Machine-learning estimates for known or invented materials.

ML-r²SCAN with HSE06 band edges run on CaAl₆Ga₂AgAs₉ (P1, no. 1), missing Al atom (VAl), at the defect's most favorable μ limit (remark: further charges may be stable) finished: formation energy (EF = Eg/2) = 1.94 eV
an ML model of the study of a defect (r²SCAN+rVV10, against HSE06's band edges, with one trapped carrier's self-interaction removed) run on Mg₅Sb₂O₂ (Ima2, no. 46), As dopant on an O site (AsO) (remark: further charges may be stable) finished: defect formation energy E_f (EF at midgap, most favorable chemical potentials) = 1.37 eV
ML-r²SCAN with HSE06 band edges run on CdZn₇Se₈ (F-43m, no. 216), H interstitial (Hᵢ), at the defect's most favorable μ limit (remark: further charges may be stable) finished: formation energy (EF = Eg/2) = 1.86 eV
ML-r²SCAN with HSE06 band edges run on ZnInAlO₄ (Cmcm, no. 63), Li dopant on a Zn site (LiZn), at the defect's most favorable μ limit (remark: further charges may be stable) finished: formation energy (EF = Eg/2) = 0.88 eV